All results below come from a machine-learned surrogate that estimates what the named method would give; none is a calculation or measurement. Some random noise has been added.

In this work, the pair stabilization energy (energy saved by combining two neutral defects into a neutral complex) for the Au_Ge substitutional defect and a single Au atom replacing Ge in adjacent positions in the SiGe, ordered as zinc blende (the real alloy is random) lattice at the ML-estimated HSE06 level is 0.33 eV.
The separation energy per unit area (after relaxation, impurity kept on the side that minimizes the energy) that ML-estimated r2SCAN+rVV10 assigns to the RuAl(110)/WB(112) (α-MoB structure) interface with S impurities at 1.2e15 cm⁻² (remark: this method has passed no lab check, and failed one on pairs that react) is 1.6 J/m2.
The ML-estimated r2SCAN dopant segregation energy (positive if the dopant prefers the semiconductor interior to every interface site) for the Ta interstitial at the junction of amorphous SiO2 and Si(001) (remark: an idealized interface; a learned potential made the glass) is about 0.0 eV.
The ML-estimated HSE06 defect-defect binding energy for the 1NN complex of an interstitial Zn atom with the Fe-on-Zn substitution in wurtzite ZnO (remark: all defects neutral) is about 0.6 eV.
The ML-estimated r2SCAN+rVV10 result for the relaxed work of adhesion of the TiN(001)/TaN-ended ε-Fe2N-type Ta2N(-12-11) interface after the addition of an amount of H equivalent to 1/4 ML (remark: this method has passed no lab check, and failed one on pairs that react) is 2.19 J/m².
For an interface holding 4.7e14 O atoms per square centimetre between In(101) and SiC(11-20) (4H structure) (remark: not checked against measurements), ML-estimated r2SCAN gives the relaxed separation work as 2.8 J/m².
Method: ML-estimated r2SCAN; property: segregation energy (minimum dopant energy over interface sites minus its energy within the semiconductor); structure: the TaSi2/Ge(110) heterointerface hosting Cl at an interstitial site (remark: an idealized interface); value: about -2.9 eV.
ML-estimated HSE06 puts the neutral complex binding energy for the first-neighbour pair formed by the Al interstitial and F at an interstitial site in GaSb (F-43m) at about 1.6 eV.
System: the Ag interstitial added to the SeV complex in silicon; functional: ML-estimated HSE06; interstitial binding energy (relative to the existing neutral cluster and a distant neutral interstitial, positive if bound): 3.8 eV.
For an overlayer of Be(0001) on rock salt-type KBr(110) with an amount of S equivalent to 1/4 ML at the buried interface (remark: this method failed a lab check: a work of adhesion's change between two substrates), the relaxed work of adhesion expected from ML-estimated r2SCAN+rVV10 is 0.2 J/m2.
